These calculated values have been blurred a little, so none is exact

approximate HSE06 gives a nearest-neighbor pair of substitutional Sr on the Zr sublattice and Ge replacing a Zr atom in monoclinic ZrO2 (remark: the host may rearrange around Ge_Zr–Sr_Zr(+1); a lower state of Ge_Zr–Sr_Zr(+1) may be missing; the host may rearrange around Ge_Zr–Sr_Zr(0)) a +1/0 ionization level above the VBM of 0.18 eV. approximate HSE06 predicts that N_O bound to a nearest-neighbour O vacancy in charge state +1 in Sc2O3 (bixbyite) has a migration barrier (in all three dimensions) of 1.07 eV. approximate HSE06 gives C at a site normally held by Si and S on the O sublattice on neighbouring sites in α-quartz SiO2 (remark: C_Si–S_O(-2) can rearrange into a lower defect; some electrons of C_Si–S_O(-2) may be the host's own; C_Si–S_O can rearrange into a lower defect; the host may rearrange around C_Si–S_O(-2); some electrons of C_Si(-2) may be the host's own; the host may rearrange around C_Si(-2)) a Fermi-level-dependent binding energy at the conduction band's bottom of 1.35 eV. approximate HSE06 gives a complex of B at a C site and a P_Si substitution in 3C-SiC a fixed-charge binding energy for B_C(-1) + P_Si(+1) → B_C–P_Si(0) of 0.92 eV. approximate HSE06 predicts that Ca on Hf's site next to N on O's site in baddeleyite-type HfO2 has a pair binding energy at total charge 0 of 1.72 eV. approximate HSE06 gives lithium substituting for zinc beside copper replacing a zinc atom in wurtzite ZnO a (0/-1) level measured from the valence band maximum of 0.51 eV. approximate HSE06 gives S at a site normally held by N as a nearest neighbour of P on the N sublattice in hexagonal GaN an energy gain upon P_N(0) + S_N(+1) → P_N–S_N(+1) of 0.11 eV. approximate HSE06 predicts that the Mg-on-Al substitution in the first coordination shell of the V_Al defect in corundum (Al2O3) (remark: Mg_Al–v_Al(-4) may not be converged; Mg_Al–v_Al can rearrange into a lower defect; v_Al can rearrange into a lower defect) has a Fermi-level-dependent binding energy at mid-gap of -1.32 eV.